Neural-network predictions for materials that may not exist.

With ML-r²SCAN, we obtain for Sr4La7YNi4Te20 in Pmmm, no. 47 a hole mass of 0.8 m_e.

With ML-r²SCAN, we obtain for KAcCr2O8 in P212121, no. 19 a hole mass of 11 m_e.

Calculations on Ca2LaSbO6 in R-3, no. 148 with ML-r²SCAN yield a hole mass of 2.7 m_e.

Calculations on C8H6EuNO8 in P-1, no. 2 with ML-r²SCAN+rVV10 yield a hole mass of 10 m_e.

Calculations on CH4EuNaO7P2 in P21/c, no. 14 with ML-r²SCAN yield a hole mass of 17 m_e.

Calculations on Cs4TcBr7 in C2/m with ML-r²SCAN+U yield a hole mass of 18 m_e.

With ML-r²SCAN, we obtain for Mn3Al2Ga4Se6S6 in P-1, no. 2 a hole mass of 4 m_e.

Calculations on Cs3K2Rb2La3Sb4Au2 in P21, no. 4 with ML-r²SCAN+rVV10 yield a hole mass of 2.4 m_e.

With ML-r²SCAN+rVV10, we obtain for Ca2SBr2 in R-3m a hole mass of 1.4 m_e.

Calculations on Bi2Si3O9 in P63/m, no. 176 with an ML model of a calculation of effective masses (r²SCAN on HSE06's structure, without spin-orbit coupling) yield a mean hole mass of 1.6 mₑ.

Calculations on BaVS3 in Pmm2 with ML-HSE yield a hole mass of 2.4 m_e.

Calculations on SrCa7MgBi2P3N in Pmm2, no. 25 with ML-r²SCAN+rVV10 yield a hole mass of 0.4 m_e.